Formula  Symmetry  Case  Method  Remark  Result
Hf1 O5 P1  P4/n  -  ML-r²SCAN+U  -  shear modulus 59 GPa
two-layer VTe₂  -  -  ML-r²SCAN+rVV10  this method failed a lab check  work of separation 0.361 J/m²
Ga3 La5 Ta2  Cmcm  -  ML-r²SCAN  -  plasma frequency 1.94 eV
3C-SiC(100)–VCoSi interface  -  -  ML-r²SCAN  -  interface energy 2.58 J/m²
amorphous Ca₆₁Si₁₁Se₂₈ (at.%)  -  -  ML-r²SCAN+rVV10  a learned potential made the glass  Young's modulus 34.1 GPa
O9 Sr3 Y4  R3  -  ML-r²SCAN  -  bulk modulus 116 GPa
As1 O10 P3 (001)  P4̄m2  -  ML-r²SCAN+rVV10  -  surface energy 0.21 J/m²
As1 Ba1 Nb1 (112̄3)  R3  -  ML-r²SCAN+rVV10  -  work function 2.73 eV
Cu1 Se1 Sn1 Te2 Y1  Cmcm  -  ML-r²SCAN+rVV10  -  mean electron effective mass 0.43 electron masses
Cr4 Mg2 N5 S8 (110)  P2/m  -  ML-r²SCAN+rVV10  -  surface energy 0.83 J/m²
Ga2 N2 O1 Zn1  P3m1  -  ML-r²SCAN+rVV10  -  mean electron effective mass 0.191 electron masses
a-SiO₂ with a Hf₃Pb metal gate  -  -  ML-r²SCAN  a learned potential made the glass; this method failed a lab check  effective work function 4.04 eV
In4 N4 Sn1  C2/m  -  ML-r²SCAN  -  shear modulus 44.9 GPa
Ca2 Ge3 (111̄)  P2₁/m  -  ML-r²SCAN  -  work function 3.39 eV
Ag with Tl in solid solution (700 K)  -  -  ML-r²SCAN  -  free energy of segregation to grain boundaries -0.24 eV
Na(110) (Im3̄m) deposited on BaTiO₃(100) (P4mm)  -  -  ML-r²SCAN+rVV10  this method failed a lab check  work of separation 1.35 J/m²
In2 Rh1 Sc1 (103)  Pnma  -  ML-r²SCAN  -  work function 4.00 eV
C1 Ge7 Ni8 Sb8  P4/mmm  -  ML-HSE  -  predicted band gap 0.00 eV
GaN(110) (F4̄3m)/GaAs(110) (F4̄3m)  -  -  ML-r²SCAN+rVV10 with HSE06 band edges  -  valence offset (film less substrate) -1.75 eV
Pt5 Y1 (112̄1)  P6/mmm  -  ML-r²SCAN  -  work function 4.91 eV
Mg1 Pt1 S3  R3̄  -  ML-HSE  -  predicted band gap 2.12 eV
Ba1 Pb1 S16 Zr7  Fm3̄m  -  an ML model of an optimally tuned hybrid with spin-orbit coupling  -  predicted band gap 1.83 eV
Al2 B1 Ir3 La9 Ru1  Immm  -  ML-r²SCAN  -  resistivity at 300 K 165 μΩ cm
a-HfSiO₄ with a RhV metal gate  -  -  ML-r²SCAN  a learned potential made the glass  unrelaxed work of separation 1.55 J/m²
Na₂S(110) (Fm3̄m)/InP(100) (F4̄3m)  -  -  ML-r²SCAN+rVV10 with HSE06 band edges  -  valence offset (film less substrate) -1.46 eV
Pb(100)/single-layer GeS  -  -  ML-r²SCAN+rVV10 with HSE06 band edges  this method failed a lab check  electron barrier 0.88 eV
interface of BiScO₃ with La₀.₅Y₀.₅Sc₀.₅In₀.₅O₃, (001) orientation, at the in-plane lattice constant of BiSc₀.₇₅Lu₀.₂₅O₃  -  -  an ML model of a dielectric-dependent hybrid + SOC  this method failed a lab check  hole barrier from the first layer into the second 0.86 eV
I12 Na6 Pb1 Sr2  P4₂/m  -  ML-r²SCAN+rVV10  -  hole mass 1.83 m_e
Cs1 Ge1 Se1  R3̄m  -  ML-r²SCAN+rVV10  -  formation energy -0.79 eV per atom
Cu1 P2  Pnnm  -  ML-r²SCAN  -  formation energy -0.09 eV per atom
As1 O3 Ti1  P1̄  -  ML-r²SCAN  -  predicted band gap 0.40 eV
Mg2 O3 Ti5  R3̄m  neutral magnesium vacancy, Mg-rich growth conditions  ML-r²SCAN  -  formation energy 1.81 eV